crystal; theory; remark; result
interface of AlGaAs (Al content 18.75%) with In₀.₈₁₂₅Ga₀.₁₈₇₅As₀.₅P₀.₅ on ZnSe₀.₃₁₂₅Te₀.₆₈₇₅(110); ML-HSE06 + spin-orbit coupling; this method failed a lab check; CBM of In₀.₈₁₂₅Ga₀.₁₈₇₅As₀.₅P₀.₅ relative to Al₀.₁₈₇₅Ga₀.₈₁₂₅As -0.1 eV
interface of Si₀.₇₈₁₂₅Ge₀.₁₈₇₅Sn₀.₀₃₁₂₅ with SiGe (Ge content 12.5%) on Si(001); ML-HSE06 + spin-orbit coupling; this method failed a lab check; CBM of Si₀.₈₇₅Ge₀.₁₂₅ relative to Si₀.₇₈₁₂₅Ge₀.₁₈₇₅Sn₀.₀₃₁₂₅ 0.0 eV
interface of SiGe (Ge content 50%) with SiGe (Ge content 46.875%) on Si(110); ML-HSE06 + spin-orbit coupling; this method failed a lab check; CBM of Si₀.₅₃₁₂₅Ge₀.₄₆₈₇₅ relative to Si₀.₅Ge₀.₅ 0.0 eV
interface of HgZnS (Hg content 50%) with In₀.₅Ga₀.₅P₀.₇₅Sb₀.₂₅ on GaAs(001); ML-HSE06 + spin-orbit coupling; this method failed a lab check; CBM of In₀.₅Ga₀.₅P₀.₇₅Sb₀.₂₅ relative to Hg₀.₅Zn₀.₅S 0.8 eV
interface of MgSe with Ge on InAs₀.₃₁₂₅P₀.₆₈₇₅(110); ML-HSE06 + spin-orbit coupling; this method failed a lab check; CBM of Ge relative to MgSe -1.0 eV
interface of In₀.₆₂₅Al₀.₃₁₂₅Ga₀.₀₆₂₅As with InAlAs (In content 56.25%) on InP(110); ML-HSE06 + spin-orbit coupling; this method failed a lab check; CBM of In₀.₅₆₂₅Al₀.₄₃₇₅As relative to In₀.₆₂₅Al₀.₃₁₂₅Ga₀.₀₆₂₅As 0.2 eV
interface of GaAsSb (Sb content 37.5%) with Al₀.₃₁₂₅Ga₀.₆₈₇₅As₀.₅Sb₀.₅ on GaAs(001); ML-HSE06 + spin-orbit coupling; this method failed a lab check; CBM of Al₀.₃₁₂₅Ga₀.₆₈₇₅As₀.₅Sb₀.₅ relative to GaAs₀.₆₂₅Sb₀.₃₇₅ 0.2 eV
interface of InAlAs (In content 25%) with Hg₀.₅Cd₀.₅S₀.₆₂₅Se₀.₃₇₅ on InP(001); ML-HSE06 + spin-orbit coupling; this method failed a lab check; CBM of Hg₀.₅Cd₀.₅S₀.₆₂₅Se₀.₃₇₅ relative to In₀.₂₅Al₀.₇₅As -1.3 eV
interface of AlAs with GaAsSb (Sb content 25%) on InP(001); ML-HSE06 + spin-orbit coupling; this method failed a lab check; CBM of GaAs₀.₇₅Sb₀.₂₅ relative to AlAs -0.3 eV
interface of HgCdTe (Hg content 31.25%) with CdSeTe (Te content 87.5%) on CdTe(001); ML-HSE06 + spin-orbit coupling; this method failed a lab check; CBM of CdSe₀.₁₂₅Te₀.₈₇₅ relative to Hg₀.₃₁₂₅Cd₀.₆₈₇₅Te 0.3 eV
AlAs0.625P0.375/Al0.5625Ga0.4375As on GaP(110); ML-HSE06 + spin-orbit coupling; this method failed a lab check; CBM of Al₀.₅₆₂₅Ga₀.₄₃₇₅As relative to AlAs₀.₆₂₅P₀.₃₇₅ 0.2 eV
interface of InAlAs (In content 81.25%) with InGaAs (In content 37.5%) on InP(001); ML-HSE06 + spin-orbit coupling; this method failed a lab check; CBM of In₀.₃₇₅Ga₀.₆₂₅As relative to In₀.₈₁₂₅Al₀.₁₈₇₅As -0.1 eV
InAs0.3125P0.6875/In0.4375Al0.5625As on In0.375Al0.625As(110); ML-HSE06 + spin-orbit coupling; this method failed a lab check; CBM of In₀.₄₃₇₅Al₀.₅₆₂₅As relative to InAs₀.₃₁₂₅P₀.₆₈₇₅ 0.4 eV
Al0.5625Ga0.4375As0.4375Sb0.5625/ZnSe0.0625Te0.9375 on InP(001); ML-HSE06 + spin-orbit coupling; this method failed a lab check; CBM of ZnSe₀.₀₆₂₅Te₀.₉₃₇₅ relative to Al₀.₅₆₂₅Ga₀.₄₃₇₅As₀.₄₃₇₅Sb₀.₅₆₂₅ 0.2 eV
interface of GaAs with GaAsP (P content 25%) on AlAs₀.₅P₀.₅(001); ML-HSE06 + spin-orbit coupling; this method failed a lab check; CBM of GaAs₀.₇₅P₀.₂₅ relative to GaAs 0.1 eV
interface of SiGe (Ge content 56.25%) with GaAs on AlP(001); ML-HSE06 + spin-orbit coupling; this method failed a lab check; CBM of GaAs relative to Si₀.₄₃₇₅Ge₀.₅₆₂₅ 0.2 eV
interface of Al₀.₀₆₂₅Ga₀.₉₃₇₅As₀.₃₁₂₅P₀.₆₈₇₅ with AlGaP (Al content 25%) on In₀.₃₁₂₅Ga₀.₆₈₇₅P(110); ML-HSE06 + spin-orbit coupling; this method failed a lab check; CBM of Al₀.₂₅Ga₀.₇₅P relative to Al₀.₀₆₂₅Ga₀.₉₃₇₅As₀.₃₁₂₅P₀.₆₈₇₅ -0.1 eV
Al0.125Ga0.875P0.625Sb0.375/InP on GaAs(001); ML-HSE06 + spin-orbit coupling; this method failed a lab check; CBM of InP relative to Al₀.₁₂₅Ga₀.₈₇₅P₀.₆₂₅Sb₀.₃₇₅ -0.5 eV
interface of MgSTe (Te content 25%) with In₀.₀₆₂₅Al₀.₉₃₇₅As₀.₅Sb₀.₅ on In₀.₁₈₇₅Al₀.₈₁₂₅P(001); ML-HSE06 + spin-orbit coupling; this method failed a lab check; CBM of In₀.₀₆₂₅Al₀.₉₃₇₅As₀.₅Sb₀.₅ relative to MgS₀.₇₅Te₀.₂₅ -0.2 eV
interface of CdTe with Hg₀.₃₇₅Cd₀.₆₂₅S₀.₂₅Te₀.₇₅ on CdTe(001); ML-HSE06 + spin-orbit coupling; this method failed a lab check; CBM of Hg₀.₃₇₅Cd₀.₆₂₅S₀.₂₅Te₀.₇₅ relative to CdTe -0.7 eV
interface of InAs with Zn₀.₄₃₇₅Cd₀.₃₁₂₅Mg₀.₂₅Se on InP(001); ML-HSE06 + spin-orbit coupling; this method failed a lab check; CBM of Zn₀.₄₃₇₅Cd₀.₃₁₂₅Mg₀.₂₅Se relative to InAs 0.7 eV
interface of InAlAs (In content 75%) with InGaAs (In content 56.25%) on In₀.₇₅Al₀.₂₅As(001); ML-HSE06 + spin-orbit coupling; this method failed a lab check; CBM of In₀.₅₆₂₅Ga₀.₄₃₇₅As relative to In₀.₇₅Al₀.₂₅As -0.2 eV
interface of AlAsP (P content 62.5%) with In₀.₈₁₂₅Al₀.₀₆₂₅Ga₀.₁₂₅As on InP(001); ML-HSE06 + spin-orbit coupling; this method failed a lab check; CBM of In₀.₈₁₂₅Al₀.₀₆₂₅Ga₀.₁₂₅As relative to AlAs₀.₃₇₅P₀.₆₂₅ -0.4 eV
interface of InGaAs (In content 81.25%) with AlGaAs (Al content 50%) on AlP(001); ML-HSE06 + spin-orbit coupling; this method failed a lab check; CBM of Al₀.₅Ga₀.₅As relative to In₀.₈₁₂₅Ga₀.₁₈₇₅As 0.7 eV